Estimates, from a fitted model

Product: BeP<sub>11</sub>Rb<sub>3</sub>SiZn<sub>12</sub>
ML-estimated effective electron mass: 0.450 m_e
The tabulated ML-estimated electron effective mass of Pr3In4P3Se18 is 0.83 m0.